Machine-learning estimates, not calculations

According to ML-predicted HSE06, the Ti-Cr pair (Ti_{C}–Cr_{i}) in cubic carbon in No. 227 (remark: shallow levels aren't counted) has a (-1/-2) CTL below the CBM of 0.01 eV.